At the ML-r²SCAN+rVV10 level, a-Te-S-Sb-Se (36 at.% S, 12 at.% Sb and 6 at.% Se, balance Te) (remark: a learned potential made the glass) shows a Young's modulus of 18.1 GPa.
According to ML-HSE06 with spin–orbit coupling, the InSb$_{0.1875}$As$_{0.8125}$/In$_{0.3125}$Ga$_{0.6875}$As$_{0.4375}$Sb$_{0.5625}$ heterojunction, (001) orientation, at the in-plane lattice constant of In$_{0.5625}$Al$_{0.4375}$As (remark: this method failed a lab check) has a CBO (In$_{0.3125}$Ga$_{0.6875}$As$_{0.4375}$Sb$_{0.5625}$ relative to InAs$_{0.8125}$Sb$_{0.1875}$) of 0.49 eV.
According to ML-r²SCAN+rVV10, amorphous indium magnesium tin oxide (Mg/(In+Mg+Sn) = 0.28, Sn/(In+Mg+Sn) = 0.21) (remark: a learned potential made the glass) has a ΔE$_{form}$ of -2.02 eV atom⁻¹.
According to ML-DFT-r2SCAN, Au$_2$MgSr$_2$ (No. 12) has an E$_{form}$ of -0.67 eV atom⁻¹.
According to ML-r²SCAN with HSE06 band edges, N on Sb's site in Ti2Ni2GaSb (I-42d) (remark: further charges may be stable) has a (0/-) thermodynamic transition level above the valence band edge of 0.43 eV.
At the ML-r²SCAN with hybrid band edges level, amorphous Y2O3 on InGaP2 (remark: a learned potential made the glass; this method failed a lab check) shows a conduction band offset (CBO, Y$_2$O$_3$ relative to InGaP$_2$) of 1.57 eV.
According to ML-r²SCAN+rVV10, bismuth dissolved at low concentration in elemental phosphorus (P) (No. 64) has an impurity solution energy relative to its pure element of 1.42 eV.
At the ML-DFT-r2SCAN level, SnAs$_3$ (100) (No. 115) shows a surface formation energy of 0.31 J m-2.
At the ML-DFT-r2SCAN level, TcK$_2$O$_3$F$_3$ (01$\bar{1}$2) (No. 156) (from the bulk band edges) shows a VBM depth below vacuum of 7.39 eV.
According to ML-r²SCAN+rVV10, the (11-1) surface of Ga2NdSbS3 (Cm) (remark: 4f levels left out) has a VBM depth below vacuum of 5.28 eV.
According to ML-DFT-r2SCAN, Au$_6$PtPd$_3$ (No. 11) has an estimated band gap of 0.00 eV.
At the ML-r²SCAN+rVV10 level, Mo$_2$TbCsO$_8$ (No. 49) (remark: 4f levels left out) shows an estimated band gap of 3.99 eV.